Estimates from a network trained on simulations (not simulated directly)

With ML-HSE06, we obtain for amorphous Y18.2Si18.2O63.6 (remark: a learned potential made the glass) a predicted gap with tail states of 5.68 eV.
With ML-r²SCAN, we obtain for a SrVO3/Si (100) Schottky junction, with interfacial Pt a specific interface energy γi of -1.36 J/m2.
Calculations on the (101) surface of H12N10O5 (P222) with ML-r2SCAN+rVV10 yield a surface energy γ of 0.23 J/m2.
With ML-r2SCAN+rVV10, we obtain for PdS2 monolayer supported on Ti (11-20) an unrelaxed work of adhesion of 7.55 J/m2.